* melt-quenched amorphous Si₀.₅₅Mg₀.₃₃Ti₀.₁₂Ox: ML-HSE06 (remark: a learned potential made the glass) estimated gap with tail states 4.51 eV
* melt-quenched amorphous Si–Sb–Te–Br (22 at.% Si, 24 at.% Sb, 23 at.% Te and 31 at.% Br): ML-HSE06 (remark: a learned potential made the glass) estimated gap without tail states 1.78 eV